CaGaPaO5 [C2/c, No. 15]; ML-r2SCAN shifted to the HSE06 gap; direct optical absorption onset E_onset at 1 μm⁻¹: 5.73 eV
C9H10BrO9Sm [P-1]; ML-r2SCAN+rVV10 shifted to the HSE06 gap; direct optical absorption onset E_onset at 1 μm⁻¹: 4.08 eV
YCrSe3 [Pnma, No. 62]; ML-r2SCAN shifted to the HSE06 gap; direct optical absorption onset E_onset at 1 μm⁻¹: 1.21 eV
Ca3Ce2TcN6 [C2/m]; ML-r2SCAN shifted to the HSE06 gap; direct optical absorption onset E_onset at 1 μm⁻¹: 1.70 eV
Ga2W6S3O28 [P-1]; ML-r2SCAN+U shifted to the HSE06 gap; direct optical absorption onset E_onset at 1 μm⁻¹: 1.77 eV
Na3SI [R3]; ML-r2SCAN shifted to the HSE06 gap; direct optical absorption onset E_onset at 1 μm⁻¹: 3.59 eV
CsNa2VSe4 [C2221, No. 20]; ML-r2SCAN+rVV10 shifted to the HSE06 gap; direct optical absorption onset E_onset at 1 μm⁻¹: 2.07 eV
RbZn2MoBr8 [P-1, No. 2]; ML-r2SCAN+U+rVV10 shifted to the HSE06 gap; direct optical absorption onset E_onset at 1 μm⁻¹: 3.34 eV
K10Ba2ZnPH13 [C2, No. 5]; ML-r2SCAN shifted to the HSE06 gap; direct optical absorption onset E_onset at 1 μm⁻¹: 2.74 eV
Mg2Fe2TeSe3 [C2, No. 5]; ML-r2SCAN+rVV10 shifted to the HSE06 gap; direct optical absorption onset E_onset at 1 μm⁻¹: 2.68 eV
AgCdBr3 [P21]; ML-r2SCAN shifted to the HSE06 gap; direct optical absorption onset E_onset at 1 μm⁻¹: 3.25 eV
MnS2 (manganese disulfide) [I41/amd, No. 141]; ML-r2SCAN shifted to the HSE06 gap; direct optical absorption onset E_onset at 1 μm⁻¹: 0.95 eV
Na2LiPaTe4 [P2/m]; ML-r2SCAN shifted to the HSE06 gap; direct optical absorption onset E_onset at 1 μm⁻¹: 1.68 eV
Y3Np5Bi2S20 [Pmn21, No. 31]; ML-r2SCAN+rVV10 shifted to the HSE06 gap; direct optical absorption onset E_onset at 1 μm⁻¹: 1.40 eV
Li2Zr2Sn2Te5Se2 [P-1, No. 2]; ML-r2SCAN+rVV10 shifted to the HSE06 gap; direct optical absorption onset E_onset at 1 μm⁻¹: 0.81 eV
K3Ta2TcO8F [Cmcm, No. 63]; ML-r2SCAN shifted to the HSE06 gap; direct optical absorption onset E_onset at 1 μm⁻¹: 2.98 eV
FrPTeO6 [P312, No. 149]; ML-r2SCAN shifted to the HSE06 gap; direct optical absorption onset E_onset at 1 μm⁻¹: 5.40 eV
FrZr3Fe5I18Cl7 [P2/m]; ML-r2SCAN+U+rVV10 shifted to the HSE06 gap; direct optical absorption onset E_onset at 1 μm⁻¹: 2.16 eV
LiCo3(HSeO3)6(SeO3)2 [R-3, No. 148]; ML-r2SCAN+U shifted to the HSE06 gap; direct optical absorption onset E_onset at 1 μm⁻¹: 4.80 eV
CaAlO2(OH) [P21/c, No. 14]; ML-r2SCAN shifted to the HSE06 gap; direct optical absorption onset E_onset at 1 μm⁻¹: 6.82 eV
Rb4CoO3 [Cc, No. 9]; ML-r2SCAN+U shifted to the HSE06 gap; direct optical absorption onset E_onset at 1 μm⁻¹: 2.91 eV
Ba2Si3Se8 [C2/m]; ML-r2SCAN+rVV10 shifted to the HSE06 gap; direct optical absorption onset E_onset at 1 μm⁻¹: 2.90 eV
Mg4Mo3CN8 [P63/mmc, No. 194]; ML-r2SCAN shifted to the HSE06 gap; direct optical absorption onset E_onset at 1 μm⁻¹: 1.95 eV
NaLiSnO3 [C2/m, No. 12]; ML-r2SCAN shifted to the HSE06 gap; direct optical absorption onset E_onset at 1 μm⁻¹: 5.02 eV
UNpO4 [R-3m, No. 166]; ML-r2SCAN+U shifted to the HSE06 gap; direct optical absorption onset E_onset at 1 μm⁻¹: 1.78 eV
Ge21H18Cl7 [P1]; ML-r2SCAN+rVV10 shifted to the HSE06 gap; direct optical absorption onset E_onset at 1 μm⁻¹: 1.62 eV
LiMn(CS3)2 [P-1, No. 2]; ML-r2SCAN+U shifted to the HSE06 gap; direct optical absorption onset E_onset at 1 μm⁻¹: 1.21 eV
PtFGa [C2, No. 5]; ML-r2SCAN+rVV10 shifted to the HSE06 gap; direct optical absorption onset E_onset at 1 μm⁻¹: 1.42 eV
Tl4ZnCdSn2Se8 [P-1, No. 2]; ML-r2SCAN+rVV10 shifted to the HSE06 gap; direct optical absorption onset E_onset at 1 μm⁻¹: 1.87 eV
Cs2TlZrOF5 [I4mm, No. 107]; ML-r2SCAN shifted to the HSE06 gap; direct optical absorption onset E_onset at 1 μm⁻¹: 5.56 eV
Li2SrTa2O7 [P-4m2, No. 115]; ML-r2SCAN shifted to the HSE06 gap; direct optical absorption onset E_onset at 1 μm⁻¹: 4.87 eV
K2CoBr4 [P21/m, No. 11]; ML-r2SCAN+U shifted to the HSE06 gap; direct optical absorption onset E_onset at 1 μm⁻¹: 4.32 eV